# A fitted model's guesses for materials that may not exist

Calculations on the monolayer GaS/ZrSiTe interface with ML-r²SCAN+rVV10 yield a unrelaxed work of separation of 0.24 J/m². With ML-r²SCAN+rVV10, we obtain for Ge30H22N2 in P-1 a formation energy of 0.03 eV/atom. Calculations on S migration by the vacancy mechanism in CS2 in P-3m1 (charge: -2, path: the easiest) with ML-r²SCAN+rVV10 on a learned potential's paths yield a migration barrier of 0.86 eV. With ML-r2SCAN, we obtain for Sc5MgIn6 in P3m1 a formation energy of -0.46 eV/atom. With ML-r2SCAN, we obtain for GaNaK2CsH6 in P-4 (300 K) an isotopically pure lattice thermal conductivity of 0.93 W/(m K). Calculations on Dy2Ta2In2Ge2O15 in P-1 with ML-r2SCAN yield a shear modulus of 75 GPa. Calculations on the a-SiO2/a-HfO2 interface with Ra–In oxide interlayer (cation ratio 75:25) with ML-r2SCAN (remark: a learned potential made the glass; this method failed a lab check; the HfO2 is largely crystalline) yield a threshold shift of -1.015 V. With ML-r²SCAN+rVV10, we obtain for Bi3SbTe9As4 in C2/c a formation energy of -0.08 eV/atom.